Estimates, from a fitted model

For each compound: ML-estimated phonon thermal conductivity [W/(m K)]; ML-estimated Debye temperature θ_D [kelvin]; ML-estimated bulk modulus K [GPa]; ML-estimated volume per atom [Å³]; ML-estimated highest phonon frequency [cm⁻¹]
Ba4TiSb4: 0.79, 175, 29.8, 38.4, 237
Ca3Sn2P4: 2.51, 328, 54, 24.4, 339
Li(CuTe)2: 1.37, 199, 45.0, 21.1, 292
TiBiTe3: 0.92, 174, 39.0, 29.4, 248
NaCdSb: 0.65, 179, 30.8, 27.0, 163
SmY5Co: 1.56, 209, 44.3, 29.3, 175
LaNiTe: 2.72, 209, 62, 24.4, 197
AgIn0.76Al0.24Se2: 0.439, 176, 47.6, 26.3, 337